Estimates from a network trained on simulations:

When cubic Ru₃Ge₇ (space group Im3̄m) is calculated with ML-r²SCAN, the avg. Im ε_inter for λ from 800 to 2500 nm is 34.4.
We ran ML-r²SCAN on monoclinic Y₄Fe₃Al (space group P2₁/m) and found that its avg. Im ε_inter for λ from 800 to 2500 nm is 35.2.
When tetragonal Zn₂AgIr₅ (space group I4/mmm) is calculated with ML-r²SCAN, the avg. Im ε_inter for λ from 800 to 2500 nm is 63.6.
When monoclinic Cu₃IrZn₃ (space group C2/m) is calculated with ML-r²SCAN, the avg. Im ε_inter for λ from 800 to 2500 nm is 43.9.
We ran ML-r²SCAN on orthorhombic TiCoB₃ (space group Cmcm) and found that its avg. Im ε_inter for λ from 800 to 2500 nm is 34.3.
When Ba5Sn3Bi3Ir6Pt (space group Immm) is calculated with ML-r²SCAN, the avg. Im ε_inter for λ from 800 to 2500 nm is 26.1.
When monoclinic ZrAu₆Pt₅ (space group C2/m) is calculated with ML-r²SCAN, the avg. Im ε_inter for λ from 800 to 2500 nm is 46.0.
When tetragonal Al₂Rh₅Bi₂As (space group P4/mbm) is calculated with ML-r²SCAN, the avg. Im ε_inter for λ from 800 to 2500 nm is 35.2.
When hexagonal SmRhAl (space group P6̄2m) is calculated with ML-r²SCAN, the avg. Im ε_inter for λ from 800 to 2500 nm is 43.7.
When tetragonal Ba₂Mg (space group P4/mmm) is calculated with ML-r²SCAN, the avg. Im ε_inter for λ from 800 to 2500 nm is 24.4.
When hexagonal Zr₃Ta₂Ir₃ (space group P6₃/mcm) is calculated with ML-r²SCAN, the avg. Im ε_inter for λ from 800 to 2500 nm is 37.7.
We ran ML-r²SCAN on monoclinic ZnCu₁₃SiNi₂Ag₂ (space group P2₁/m) and found that its avg. Im ε_inter for λ from 800 to 2500 nm is 43.3.